glassy Sr35.7Si9.5O54.8 was studied in ML-r²SCAN (remark: a learned potential made the glass), where its energy of formation per atom equals -3.05 eV/atom.
Within ML-r2SCAN+rVV10, C2/c Rb2PaF7(11-1) covered by P6_3/mmc Mg(0001) (remark: this method failed a lab check) is found to have an ideal work of separation of 0.57 J m⁻².
Within ML-r2SCAN+U, K2Cu3(SeO3)4·4H2O [P21/c] is found to have a predicted band gap of 2.31 eV.
Within ML-r2SCAN+rVV10, the (201) surface of BaNd2PdO5 [P4/mbm] is found to have a surface formation energy of 1.54 J m⁻².
Within ML-r2SCAN+U, the Ca–Cd antisite pair in rhombohedral Ca11CdMnO13 [#161] (charge: 0) is found to have a formation energy of a pair of neighbouring anti-site defects of -0.24 eV.
Within ML-r2SCAN with HSE06's shift, glassy SiTeSeS (atomic ratio Si:Te:Se:S = 16:38:30:16) (remark: a learned potential made the glass; this method failed a lab check) is found to have a predicted Tauc bandgap Eg of 0.92 eV.
Within ML-HSE, monoclinic N6Ra7Ti [#14] is found to have a predicted band gap of 1.27 eV.
Within ML-r²SCAN, tetragonal Ag3In4Sr [#123] is found to have an enthalpy of formation of -0.24 eV/atom.
monoclinic B2S4Sr(110) [#9] was studied in ML-r²SCAN, where its ionization energy equals 5.90 eV.
The (010) surface of Ce3MnN3 [Cmcm] was studied in ML-r²SCAN, where its WF equals 2.12 eV.
A neutral S vacancy in TlYS2 [R-3m] (S-rich) was studied in ML-r²SCAN, where its energy of formation equals 4.39 eV.
Within ML-r2SCAN+rVV10 with HSE06 band edges, the Cmcm ZrSi(010)/P-3m1 ThCu2P2(10-11) interface (remark: this method failed a lab check) is found to have a Schottky barrier Φn of 0.07 eV.